Q: What does ML-r2SCAN with HSE06's shift give for amorphous As16Zn40Se32Te12 (remark: a learned potential made the glass; this method failed a lab check)?
A: The estimated optical band gap Eg from the Tauc plot is 1.5 eV.

Q: What does ML-r2SCAN+rVV10 give for ordered ZrI2.5Br0.25Cl0.25 in Pn-3, no. 201?
A: The electron effective mass is 2.7 m_0.